Machine-learned estimates follow: all values approximate what the named method would give, and none is a calculation or measurement. Some random noise has been added.

Question: For the Ag(111)/N-terminated ε-Fe2N-structured Ta2N(-12-11) junction incorporating 8.8 atoms of Cr per square nanometre (remark: this method has passed no lab check, and failed one on pairs that react), what is the separation energy per unit area (after relaxation, impurity kept on the side that minimizes the energy) in surrogate r2SCAN+rVV10? Answer: about 2.8 J/m².
The entry for the CuZn(110)/Mg-terminated cubic perovskite-structured KMgF3(001) junction incorporating Al impurities at 4.2e14 cm⁻² (remark: not checked against measurements) records the surrogate DFT (r2SCAN) relaxed interfacial work of separation as 0.4 J/m².
With exchange and correlation described by surrogate DFT (r2SCAN), the work of separation (relaxed, with the impurity staying on whichever surface gives the lower energy) for the NiAl(110)/FeB-structured TiB(101) boundary decorated with C impurities at 8.6e14 cm⁻² (remark: not checked against measurements) is about 2.3 J/m².
Result for the Zr interstitial in the interfacial region of LaTe (relaxed from COD 4344351)/SiGe(100) (remark: an idealized interface), surrogate DFT (r2SCAN) level, energy of segregation (dopant at the optimal interface site minus dopant in the semiconductor): -1.9 eV.
If surrogate DFT (r2SCAN) is used for Cr3Si on Si(110) with a single Pd interstitial at the interface (remark: an idealized interface), the resulting best-site segregation energy is -2.2 eV.
The pairing energy (neutral defects, positive = bound) that surrogate hybrid DFT (HSE06) assigns to Ag on Si's site next to Sc on Si's site in diamond cubic Si (Fd-3m) is 1.45 eV.
Note that the surrogate hybrid DFT (HSE06) binding energy (neutral pair from neutral constituents, positive means attraction) for Cu on Si's site next to interstitial Zn in diamond cubic Si (Fd-3m) is 2.00 eV.
Method: surrogate DFT (r2SCAN); property: film-substrate work of separation (including relaxation, with the impurity remaining on the surface where it is more stable); structure: the Ir(111)/In2O3(0001) (corundum type) interface with 8.9 atoms/nm² of H (remark: not checked against measurements); value: 0.1 J/m².
Turning to TiN(001) deposited over O at a coverage of 0.33 ML on C-terminated ζ-Fe2N-structured W2C(110) (remark: this method has passed no lab check, and failed one on pairs that react), the surrogate r2SCAN+rVV10 film-substrate work of separation (including relaxation, with the impurity remaining on the surface where it is more stable) amounts to 1.6 J/m².
